- BeSe2Zn (space group Pmn2_1): ML-r2SCAN and r2SCAN+rVV10 refr. index 2.4
- AlIn3S6 (space group R3m): ML-HSE refr. index 2.5
- O4SrZn3 (space group Pmn2_1): ML-HSE refr. index 1.9
- Nb6O27Sb4Sr6 (space group P-1): ML-PBE0, of the electrons alone, at long wavelengths refr. index 2.1
- O3PdS (space group P2_1): ML-r2SCAN and r2SCAN+rVV10 refr. index 2.1
- Cd2GeO6Sn (space group Pm): ML-r2SCANh, of the electrons alone, at long wavelengths refr. index 2.1
- NiO4Y2 (space group Pnma): ML-PBE0, of the electrons alone, at long wavelengths refr. index 2.0
- F18PdSrV3 (space group P1): ML-HSE refr. index 1.57
- AlF6In3 (space group Fmmm): ML-HSE refr. index 2.1
- B2CaO8Si2 (space group P-1): ML-r²SCAN refr. index 1.7
- Zn4Cd12TeSe12S3 (space group P-1): ML-HSE refr. index 2.5
- HgZnSe2 (space group P-4m2): ML-HSE refr. index 2.8
- MnO6Sr4 (space group R-3c): ML-r2SCAN+U refr. index 2.1
- BPSe4 (space group P-42c): ML-HSE refr. index 2.5
- B2CuH12O12Sr2 (space group P-1): ML-HSE refr. index 1.60
- CdPtO3 (space group Cmcm): ML-HSE refr. index 2.5
- Cl4GeSn (space group P-1): ML-HSE refr. index 2.0
- KC2O3N2H3 (space group P2_1/m): ML-r²SCAN refr. index 1.7
- Al6Ti10O29 (space group P-1): ML-r2SCAN, of the electrons alone, at long wavelengths refr. index 2.3
- LuRbS2 (space group P6_3/mmc): ML-r2SCAN and r2SCAN+rVV10 refr. index 2.1
- ClH3Sr2 (space group P-3m1): ML-HSE refr. index 1.9
- Al2FeO7P (space group Cm): ML-r2SCAN and HSE06 refr. index 1.7
- InPb2Se4Tl (space group C2/m): ML-r²SCAN refr. index 3.7
- FH2O2Tb (space group P2_1/m): ML-HSE refr. index 1.7
- Al2LuO11Sc4Tl (space group Pmn2_1): ML-HSE06, on the structure from r2SCAN+U, of the electrons alone, at long wavelengths refr. index 2.0
- CaLa(O2)2F (space group Cm): ML-r²SCAN refr. index 1.8
- Mg2N2Sr (space group P-3m1): ML-r²SCAN refr. index 2.3
- K2O4SiZn (space group I-4): ML-r²SCAN refr. index 1.64
- CaO6PtTe (space group P312): ML-HSE refr. index 2.0
- BrINa2O6 (space group R3m): ML-r²SCAN refr. index 1.7
- GaNaO8Si3 (space group P-1): ML-HSE refr. index 1.54
- BiCF2Sc (space group P3m1): ML-HSE refr. index 2.6